Estimates for ideal, clean interfaces

Within surrogate r²SCAN+rVV10, Rh(111) on C(110) (diamond structure) (remark: this method failed its lab check) is found to have a work of separation of 5.02 J/m².

Fm-3m Ar(111) on P-6c2 BaTiSi3O9(0001) was studied in surrogate r²SCAN+rVV10, where its work of separation equals 0.12 J/m².

P43212 Cu2S(100) on I-42d ZnGeAs2(110) was studied in surrogate r²SCAN+rVV10, where its work of separation equals 0.6 J/m².

Within surrogate r²SCAN+rVV10, Ni₃C(011̄2) deposited on Nb(110) is found to have a work of separation of 4.49 J/m².

P6422 TaSi2(10-10) on P-3m1 TiTe2(0001) was studied in surrogate r²SCAN+rVV10, where its work of separation equals 1.31 J/m².

Zr₅Si₃(0001) deposited on Mg(101̄0) was studied in surrogate r²SCAN+rVV10, where its work of separation equals 2.05 J/m².

Fm-3m Pt(110) on Pnma SrRuO3(100) was studied in surrogate r²SCAN+rVV10, where its work of separation equals 2.83 J/m².

Within surrogate r²SCAN+rVV10, Pm-3m SmRh(110) on Fm-3m Al(110) is found to have a work of separation of 2.89 J/m².

Within surrogate r²SCAN+rVV10, ScB₂(101̄1) deposited on TmMg(110) is found to have a work of separation of 2.75 J/m².

AgInTe₂(110) deposited on MnTiO₃(101̄4) was studied in surrogate r²SCAN+rVV10, where its work of separation equals 0.53 J/m².

Within surrogate r²SCAN+rVV10, AlB₂(0001) deposited on Ta₆S(101̄) is found to have a work of separation of 4.06 J/m².

V(110) deposited on Ca₂Sn(001) was studied in surrogate r²SCAN+rVV10 (remark: this method failed a lab check: work of separation), where its work of separation equals 2.05 J/m².

Within surrogate r²SCAN+rVV10, Sb₂Te₃(0001) deposited on AlSb(111)A is found to have a work of separation of 0.55 J/m².

Within surrogate r²SCAN+rVV10, Nb₅Te₄(100) deposited on CoSi(110) is found to have a work of separation of 0.88 J/m².

Ta(110) on MgGa2O4(001) (spinel structure) was studied in surrogate r²SCAN+rVV10 (remark: this method failed a lab check: a work of adhesion's change between two substrates), where its work of separation equals 1.78 J/m².

Ca(111) on top of SrMoO₄(001) was studied in surrogate r²SCAN+rVV10 (remark: this method failed a lab check: a work of adhesion's change between two substrates), where its work of separation equals 1.27 J/m².